Machine-learning estimates, not calculations

β-Ga2O3, single Ca atom replacing Ga immediately neighbouring the Cl_i defect | estimated HSE06 | binding energy (Fermi level at the host's own trapped hole's level) 0.57 eV
C (space group Fd-3m), substitutional Sn on the C site adjacent to one Fe atom in an interstitial position | ML-HSE06 | binding energy (Fermi level at mid-gap) 0.28 eV
silicon, Al-on-Si substitution with the Cl_i defect as its nearest neighbour | estimated HSE06 | binding energy for Al_Si(-1) + Cl_i(+1) → Al_Si–Cl_i(0) 1 eV
monoclinic HfO2, Se on O's site next to Ta on Hf's site | estimated HSE06 | binding energy (positive if they attract) (Se_O(+2) + Ta_Hf(+1) → Se_O–Ta_Hf(+3)) -0.33 eV
wurtzite AlN (space group P63mc), V_N-V_N pair | surrogate HSE06 | binding energy associated with v_N(-1) + v_N(-1) → v_N–v_N(-2) 0.97 eV
quartz-type GeO2, tungsten in place of one germanium atom beside scandium in place of one germanium atom | ML-estimated HSE06 | reaction energy gain for Sc_Ge(-1) + W_Ge(0) → Sc_Ge–W_Ge(-1) 0.35 eV
SiGe, ordered as zinc blende (the real alloy is random), 1NN complex of one Pt atom in place of a host Si atom with the C-on-Si substitution | ML-HSE06 | charge-conserving binding energy for C_Si(0) + Pt_Si(-1) → C_Si–Pt_Si(-1) 0.22 eV
alpha-Al2O3 (space group R-3c), complex of Li substituting for Al and O occupying one Al site at nearest-neighbour separation | ML-HSE06 | pair binding energy for a Fermi level at mid-gap 0.67 eV